All values below are estimates from a machine-learned model of what the named method would give, not calculations or measurements. Some random noise has been added.

Evaluating the binding energy (energy cost of separating the pair) for neutral pair from neutral constituents for the (Be_Ge + Li_Ge) complex in Ge with ML-estimated HSE06 hybrid DFT gives about 1.15 eV.
For Cu on Si's site next to Ru on Ge's site in zinc-blende SiGe (F-43m, an ordered alloy), we find the ML-estimated HSE06 hybrid DFT binding energy (neutral defects, isolated defects minus complex) to be 0.86 eV.
We report the ML-estimated HSE06 hybrid DFT binding energy of the complex (energy cost of separating the pair) for neutral defects for a Nb_Si-Pd_Si pair in diamond cubic Si as 2.4 eV.
Entry for As at a substitutional site complexed with Ni at a substitutional site in silicon-I: ML-estimated HSE06 hybrid DFT pairing energy (positive if bound) for neutral defects = 1.3 eV.
For H on Ge's site next to Hf on Ge's site in zinc-blende SiGe (F-43m, an ordered alloy), ML-estimated HSE06 hybrid DFT gives the complex binding energy (energy cost of separating the pair) for neutral defects as 2.2 eV.
For a Ga-on-Ge substitution next to a Ga-on-Ge substitution in zinc-blende Si0.5Ge0.5 (ordered alloy structure), the pairing energy for neutral pair from neutral constituents (positive if bound) expected from ML-estimated HSE06 hybrid DFT is 0.6 eV.
The ML-estimated HSE06 hybrid DFT number for the interstitial trapping energy of the Ru interstitial trapped by the BV complex in Si-I (remark: all defects neutral) is 4.85 eV.
As for the Au$_{\mathrm{i}}$-Sc$_{\mathrm{i}}$ complex in zinc blende Si$_{0.5}$Ge$_{0.5}$ (an ordered alloy), the binding energy (positive if they attract) (between neutral defects) with ML-estimated HSE06 hybrid DFT comes out at 1.68 eV.
With ML-estimated HSE06 hybrid DFT, the complex binding energy for neutral defects (positive if bound) for sulfur at an interstitial site adjacent to silver incorporated on the germanium sublattice in zincblende SiGe (F4̄3m, long-range-ordered alloy) is 1.3 eV.
For reference, the ML-estimated HSE06 hybrid DFT binding energy (positive if they attract) (between neutral defects) for Ru_Si–La_Si in silicon is about 1.6 eV.
The table lists the ML-estimated HSE06 hybrid DFT pairing energy (energy cost of separating the pair) for neutral defects for the magnesium–carbon complex (Mg_Si–C_Ge) in zinc-blende Si0.5Ge0.5 (an ordered alloy) as about 1.2 eV.
For a defect pair of C at an interstitial site and Nb at an interstitial site in elemental silicon-I, the binding energy of the complex (neutral defects, positive if bound) at the ML-estimated HSE06 hybrid DFT level of theory is 1.72 eV.
Modelling H on Si's site next to interstitial Pt in zinc-blende SiGe (F-43m, an ordered alloy) with ML-estimated HSE06 hybrid DFT, one finds that the binding energy (positive if they attract) (between neutral defects) is about 2.8 eV.
If you need the binding energy (energy cost of separating the pair) for neutral pair from neutral constituents for interstitial Al next to interstitial Ni in zinc-blende SiGe (F-43m, an ordered alloy), ML-estimated HSE06 hybrid DFT gives 0.9 eV.
Note that the ML-estimated HSE06 hybrid DFT E_bind (neutral defects, > 0 is attractive) for antimony replacing germanium complexed with a niobium interstitial in zincblende SiGe (F-43m, an ordered alloy) is 0.7 eV.
As for S at a substitutional site neighboring a Ta interstitial (S(Ge)–Ta(i)) in diamond-cubic Ge (Fd-3m, #227), the E_bind (neutral pair from neutral constituents, positive means attraction) with ML-estimated HSE06 hybrid DFT comes out at 2.1 eV.
Result for Li_Si-C_Si in Si, ML-estimated HSE06 hybrid DFT level, binding energy of the complex for neutral defects (energy released on pairing): 1.35 eV.
